Estimated by a model fitted to DFT

HfZrO4 in Pc, Sc_Hf-W_Hf pair, an ordered alloy | ML-HSE06 (remark: shallow levels aren't counted) | E(+1/0) − E_VBM: 3.25 eV
polar orthorhombic HfO2, As on the O site paired with Sc on the Hf site | surrogate HSE06 (remark: shallow levels aren't counted) | transition level above valence band (+6/+4): 1.18 eV